Machine-learning estimates (not simulated directly):

When sodium(110) on top of aluminum nitride (10−10) (wurtzite type) is calculated with ML-r2SCAN+rVV10 (remark: this method failed a lab check), the interfacial cleavage energy is 0.96 J m⁻².